# Neural-network predictions for known or invented materials

| formula | symmetry | system | method | remark | result |
|---|---|---|---|---|---|
| amorphous Si61Ce24Bi15 oxide | - | - | ML-r2SCAN | a learned potential made the glass | static dielectric constant 9 |
| Mg2Fe3Al | R-3m | (10-17) surface | ML-r2SCAN | - | surface formation energy 1.7 J/m^2 |
| SrZn2AlSb | Imm2 | - | ML-r2SCAN | - | rigidity modulus 29 GPa |
| YLuAlVO7 | Pna21, #33 | Mg(Y), in the growth that favours it most | ML-r²SCAN with HSE06 band edges | further charges may be stable | formation energy with the Fermi level at midgap 1.4 eV |
| P-3c1 Mg4Ta2O9(0001) on Pm-3m CsBr(100) | - | - | ML-r²SCAN+rVV10 with HSE06 band edges | - | VBO (Mg4Ta2O9 − CsBr) -0.3 eV |
| NaNi(SO4)F·2H2O | P21/m, #11 | - | ML-r2SCAN | - | static εr 6.2 |
| Zr3VPt12(101) surface | P4/mmm, #123 | - | ML-RPBE | - | adsorption energy of atomic hydrogen at the GGA-RPBE level -0.5 eV |
| amorphous SiO2–HfO2 dielectric stack whose W–Zr–O interlayer contains 10.9×10¹⁴ cations per square centimetre (50% W and 50% Zr) | - | - | ML-r2SCAN | a learned potential made the glass; this method failed a lab check; the HfO2 is largely crystalline | threshold voltage shift -0.15 V |
| AlN | P42/mnm, #136 | C(N) | ML-HSE06 | further charges may be stable | trap level Et − Ev (0/−) 1.9 eV |
| K2Li3FeO4 | P21/c, #14 | - | ML-r²SCAN+U | without LO-TO splitting | highest Γ-point phonon frequency 698 cm⁻¹ |
| junction between lanthanum yttrium oxide and barium stannate, coherently strained to (001)-oriented BiScO3 | - | - | an ML model of a dielectric-dependent hybrid+SOC | this method failed a lab check | VBO (LaYO3 − BaSnO3) 0.6 eV |
| junction between InAs0.9375P0.0625 and In0.875Al0.125P, coherently strained to (001)-oriented InP | - | - | ML-HSE06+SOC | this method failed a lab check | CBO (In0.875Al0.125P − InAs0.9375P0.0625) 0.6 eV |
| Ir7SnAs2 | I4/mmm, #139 | - | ML-r2SCAN | - | B0 250 GPa |
| a-Si:H (95 at.% Si and 5 at.% H, 2.633 g/cm3) | - | - | ML-r²SCAN+rVV10 | a learned potential made the glass | Young's modulus E 133 GPa |
| GeMoO4 | P21/c | - | ML-r²SCAN+U | - | effective mass of holes 2.5 mₑ |
| amorphous Fe67Al33 oxide | - | - | ML-r²SCAN+rVV10 | a learned potential made the glass | mass per unit volume 4.5 g cm⁻³ |
| CsPrW2O8 | Pccm, #49 | - | ML-HSE06 | 4f levels left out | estimated band gap Eg 5.1 eV |
| a-Ti–Si–O–N (16.9 at.% Ti, 16.9 at.% Si, 62.8 at.% O and 3.3 at.% N) | - | - | ML-r²SCAN+rVV10 | a learned potential made the glass | mass per unit volume 3.0 g cm⁻³ |
| SrTaV2N5 | P21/m, #11 | - | ML-r2SCAN | - | estimated band gap Eg 0.0 eV |
| face-centered cubic rhodium(100)/tetragonal barium calcium tungstate (110) interface | - | - | ML-r²SCAN+rVV10 with HSE06 band edges | this method failed a lab check | n-type Schottky barrier height 1.2 eV |
| hexagonal lanthanum(0001) on top of tetragonal copper gallium diselenide (110) | - | - | ML-r²SCAN+rVV10 | this method failed a lab check | work of separation 2.2 J/m^2 |
| HoCaSi(130) surface | Cmcm, #63 | - | ML-r2SCAN | - | surface formation energy 0.8 J/m^2 |
| ordered ZnSe0.8S0.2 | Immm, #71 | - | ML-r2SCAN | - | clamped-ion permittivity ε∞ computed with the r2SCAN functional 8 |
| BeNi2SnI6Br2(010) surface | Cm, #8 | from the bulk band edges | ML-r²SCAN+rVV10 | - | valence band maximum below the vacuum level 6.1 eV |